# Machine-learning estimates for materials that may not exist (not calculations)

Crystal  Space group  Case  Method  Remark  Formation energy (charge -1, Fermi level at VBM) [eV]
AgCd3GaS5  P1  praseodymium substituting for cadmium (Pr(Cd)), growth conditions giving the lowest defect formation energy  ML-r2SCAN with HSE06 band edges  further charges may be stable  4.65
P2Te7  P21/c  fluorine substituting for tellurium (F(Te)), growth conditions giving the lowest defect formation energy  ML-r2SCAN+rVV10 with HSE06 band edges  further charges may be stable  1.52
Cu2CdSnTe3S  Cm  fluorine substituting for tellurium (F(Te)), growth conditions giving the lowest defect formation energy  ML-r2SCAN+rVV10 with HSE06 band edges  further charges may be stable  2.01
PZT 75/25  P1  hydrogen interstitial (H(i)), growth conditions giving the lowest defect formation energy  ML-r2SCAN with HSE06 band edges  further charges may be stable  5.11
SrBiO2Br  Cmcm  selenium substituting for bromine (Se(Br)), growth conditions giving the lowest defect formation energy  ML-r2SCAN with HSE06 band edges  further charges may be stable  2.11
CsAsSe3  P21  selenium on the cesium site (Se(Cs)), growth conditions giving the lowest defect formation energy  ML-r2SCAN+rVV10 with HSE06 band edges  further charges may be stable  1.95
Ag2MgSnSe4  I-4  antimony substituting for tin (Sb(Sn)), growth conditions giving the lowest defect formation energy  ML-r2SCAN with HSE06 band edges  further charges may be stable  2.15
In7Ag7Se14S  P21/c  selenium on the indium site (Se(In)), growth conditions giving the lowest defect formation energy  ML-r2SCAN+rVV10 with HSE06 band edges  further charges may be stable  1.83
Y2ScAlO6  P21/c  O vacancy, in the growth that favours it most  ML-r2SCAN with HSE06 band edges  further charges may be stable  7.27
Cu2MgTeSe2S2  Fmm2  vanadium substituting for magnesium, growth conditions giving the lowest defect formation energy  ML-r2SCAN with HSE06 band edges  further charges may be stable  2.36
platinum disulfide  R-3m  fluorine substituting for sulfur (F(S)), growth conditions giving the lowest defect formation energy  ML-r2SCAN+rVV10 with HSE06 band edges  further charges may be stable  2.84
MgBe2Se3  Cc  Mg vacancy, in the growth that favours it most  ML-r2SCAN with HSE06 band edges  further charges may be stable  2.79
Sr3Al3Ge2TaO14  P321  nitrogen substituting for oxygen (N(O)), growth conditions giving the lowest defect formation energy  ML-r2SCAN with HSE06 band edges  further charges may be stable  5.54
Na2BeSe2  Ibam  Co on Be's site, in the growth that favours it most  ML-r2SCAN+rVV10 with HSE06 band edges  further charges may be stable  2.72
HgCd3Te4  P-4m2  vacant tellurium site (Va(Te)), growth conditions giving the lowest defect formation energy  ML-r2SCAN+rVV10 with HSE06 band edges  further charges may be stable  2.66
strontium orthostannate  I4/mmm  hydrogen interstitial (H(i)), growth conditions giving the lowest defect formation energy  ML-r2SCAN with HSE06 band edges  further charges may be stable  5.34
Sn3ZrO8  P-1  Al on Zr's site, in the growth that favours it most  ML-r2SCAN with HSE06 band edges  further charges may be stable  3.71
Cs6OCl4  R-3c  vacant cesium site (Va(Cs)), growth conditions giving the lowest defect formation energy  ML-r2SCAN with HSE06 band edges  further charges may be stable  2.23
Ag3AsSe2O2  C2  vacant silver site (Va(Ag)), growth conditions giving the lowest defect formation energy  ML-r2SCAN+rVV10 with HSE06 band edges  further charges may be stable  1.08
Cu2MgTiS4  P-42m  Ti on Cu's site, in the growth that favours it most  ML-r2SCAN+rVV10 with HSE06 band edges  further charges may be stable  5.31
CuKS2  I-42d  vacant potassium site (Va(K)), growth conditions giving the lowest defect formation energy  ML-r2SCAN with HSE06 band edges  further charges may be stable  1.34
AgInTeSe  Cc  vacant silver site (Va(Ag)), growth conditions giving the lowest defect formation energy  ML-r2SCAN+rVV10 with HSE06 band edges  further charges may be stable  0.78
HgZn4Te4S  Imm2  S vacancy, in the growth that favours it most  ML-r2SCAN+rVV10 with HSE06 band edges  further charges may be stable  2.36
AgGeSnP3  Cm  In on Sn's site, in the growth that favours it most  ML-r2SCAN with HSE06 band edges  further charges may be stable  0.21